Machine-learning estimates (not calculations):

Within an ML model of an optimally tuned hybrid with spin-orbit coupling, Li3W2N5 (I4_1) is found to have a predicted band-gap energy of 3.09 eV.
Within ML-HSE06, Te9Pd10Ru5 (Fm-3m) is found to have a predicted band-gap energy of 0.00 eV.